Machine-learning estimates, not calculations

surrogate r2SCAN+rVV10 gives Li(100) (Im$\bar{3}$m)/Lu$_{2}$Sn$_{2}$O$_{7}$(110) (Fd$\bar{3}$m) (remark: this method failed a lab check: work of separation) a W$_{sep}$ of 2.29 J m-2.
surrogate r2SCAN+rVV10 gives NiAl(110) (Pm$\bar{3}$m)/ScTe(10$\bar{1}$0) (P6$_{3}$/mmc) a W$_{sep}$ of 0.99 J m-2.
surrogate r2SCAN+rVV10 gives Cu$_{3}$Au(110) (Pm$\bar{3}$m)/MnPd(001) (P4/mmm) a W$_{sep}$ of 2.99 J m-2.
surrogate r2SCAN+rVV10 predicts that V$_{3}$Sb(110) (Pm$\bar{3}$n)/Sb$_{2}$S$_{3}$(100) (Pnma) (remark: this method failed a lab check: work of separation) has a W$_{sep}$ of 4.02 J m-2.